Wherever a method is named below, the value is a machine-learned estimate of what it would give, not a calculation or measurement. Some random noise has been added.

Entry for a substitutional manganese dopant next to a tantalum interstitial in Si: surrogate HSE06 binding energy E_b for neutral pair from neutral constituents (energy cost of separating the pair) = about 2.5 eV.
The table lists the surrogate HSE06 binding energy (positive if they attract) (between neutral defects) for the complex formed by Ni at an interstitial site and a Sr dopant on a Ge site in zincblende Si0.5Ge0.5 (ordered alloy) as 2.4 eV.
The value we adopt for the surrogate HSE06 pair binding energy (positive = bound) for neutral pair from neutral constituents of the Ca(Ge)–S(i) complex in germanium is 2.0 eV.
If surrogate HSE06 is used for a substitutional Ca atom paired with a substitutional Li atom in Ge, the resulting association energy (isolated defects minus complex) for neutral defects is about 2.7 eV.
The surrogate HSE06 number for the binding energy of the added interstitial of diamond cubic Si (Fd-3m) containing a single W interstitial attached to the vacancy-dopant cluster SeV (remark: all defects neutral) is about 3.20 eV.
For the Eb for neutral defects (positive if bound) for the (Al_{i}–Sc_{Ge}) defect complex in zinc-blende SiGe (modeled as an ordered alloy), the surrogate HSE06 value is about 3.7 eV.
For a palladium interstitial defect adjacent to substitutional zirconium (Pd(i)–Zr(Si)) in Si, the binding energy (positive if they attract) (between neutral defects) expected from surrogate HSE06 is 1.7 eV.
Surrogate HSE06 | a vacancy decorated with three Si on adjacent substitutional sites in diamond-cubic Ge (Fd-3m) after capturing F at an interstitial site | trap binding energy (last interstitial only, all species neutral, positive if trapped) | about 2.1 eV
If you need the interstitial trapping energy for one Cu atom in an interstitial position attached to a vacant site bordered by three Sn in substitutional positions in diamond cubic Si (Fd-3m) (remark: all defects neutral), surrogate HSE06 gives about 2.3 eV.
For a nearest-neighbor Pd_Si–Pd_Si pair in zinc-blende SiGe (chemically ordered alloy), the pairing energy for neutral pair from neutral constituents (energy released on pairing) expected from surrogate HSE06 is 0.4 eV.
Applied to Hf at an interstitial site bound to a cluster of three Mg substituted next to a vacancy in diamond cubic elemental silicon (No. 227), surrogate HSE06 gives the interstitial trapping energy (energy before capture minus energy after, neutral charge states throughout) as 1.90 eV.
Turning to Si containing the N_i defect attached to a cluster of three Al substituted next to a vacancy, the surrogate HSE06 trapping energy (energy released when the neutral cluster binds one more neutral interstitial) amounts to about 5.0 eV.
Applied to a H–C defect pair (H(i)–C(Ge)) in diamond-cubic germanium, surrogate HSE06 gives the pairing energy (energy cost of separating the pair) for neutral defects as 1.21 eV.
Based on surrogate HSE06, the pair binding energy (neutral pair from neutral constituents, energy released on pairing) for a Feᵢ-Scᵢ pair in Si is estimated at 1.3 eV.
Density functional theory with surrogate HSE06 puts the total binding energy (fully separated minus clustered, neutral charge states throughout) for the dopant-decorated vacancy S2P2V in diamond cubic Si (Fd-3m) at 9.12 eV.
The surrogate HSE06 data give the Eb (> 0 is attractive) for neutral pair from neutral constituents for the chromium-niobium pair (Cr_i–Nb_Ge) in zinc-blende SiGe (chemically ordered alloy) as 2.1 eV.
Note on a vacancy decorated with two In and two C on adjacent substitutional sites in Ge (germanium): total binding energy (energy released on assembling the neutral cluster from isolated neutral defects) with surrogate HSE06 is about 2.0 eV.
